crystal; functional; remark; ε_s
non-crystalline Si0.68Ta0.32O2.16; ML-DFT (r2SCAN); a learned potential made the glass; 6.65